crystal; theory; remark; result
melt-quenched amorphous Y17.5Nb7Ti5.6Zr4.9O64.9; ML-r²SCAN+rVV10; a learned potential made the glass; density 5.1 g/cm³
Ti3W on top of ZrO2; ML-r2SCAN; "a learned potential made the glass; this method failed a lab check"; effective work function 3.8 eV